A fitted model's guesses for materials that may not exist (not first-principles results):

* a-Al0.8B0.2O0.91N0.39 on 4H-SiC: ML-r2SCAN with hybrid band edges (remark: a learned potential made the glass; this method failed a lab check) electron injection barrier 1.05 eV
* a-Y0.6Nd0.4O1.5 on 4H-SiC: ML-r2SCAN with hybrid band edges (remark: a learned potential made the glass; this method failed a lab check; 4f levels left out) electron injection barrier -0.15 eV